# A fitted model's guesses for materials that may not exist

Calculations on bilayer HfSe2Br2 with ML-r2SCAN+rVV10 (remark: this method failed a lab check) yield a reversible work of separation per unit interface area of 0.23 J m-2.
With ML-r2SCAN, quasi-harmonic to first order, we obtain for magnesium gallium oxide (Fd-3m) a r²SCAN orientation-averaged coefficient of linear thermal expansion at 300 K of 6 ×10⁻⁶ K⁻¹.
With ML-r2SCAN+rVV10, we obtain for a neutral Se vacancy in Ga3CuP2Se2 (P-1) (Se-rich) an E_f of 2.9 eV.
With ML-r2SCAN, we obtain for Ir2Ag7Ba5S3F19 (I4/mmm) a high-frequency relative permittivity of 3.9.
Calculations on the Mo(110)–HfSi2(101) (C49 structure) interface with ML-r2SCAN+rVV10 (remark: this method failed a lab check) yield an interfacial cleavage energy of 4.1 J m-2.
With ML-r2SCAN+rVV10, we obtain for a neutral Ag vacancy in AgCu3In4Te8 (P1) (Ag-rich) an E_f of 0.2 eV.
Calculations on the KTaO3–BiAl0.5Y0.5O3 heterointerface, (001) orientation, at the in-plane lattice constant of AgTaO3 with an ML model of a dielectric-dependent hybrid+SOC (remark: this method failed a lab check) yield a ΔEc (BiAl0.5Y0.5O3 relative to KTaO3) of 0.4 eV.
Calculations on (Al2O3)0.261(GeO2)0.484(SiO2)0.209(B2O3)0.046 glass with ML-r2SCAN+rVV10 (remark: a learned potential made the glass) yield a mass per unit volume of 3.3 g/cm3.
Calculations on MgGeP2O8 (P6322) with ML-r2SCAN and HSE06 yield a high-frequency relative permittivity of 2.7.
Calculations on (HfO2)0.64(SiO2)0.25(ZrO2)0.11 glass with ML-r2SCAN+rVV10 (remark: a learned potential made the glass) yield a formation energy relative to the pure elements of -3.5 eV atom⁻¹.
Calculations on ZnO(10-10) contacted by VSi2 with ML-r2SCAN with HSE06 band edges (remark: this method failed a lab check) yield an n-type Schottky barrier height of -0.2 eV.
With ML-HSE06, we obtain for SrBe2GeTaN5 (Cc) a predicted bandgap of 4.0 eV.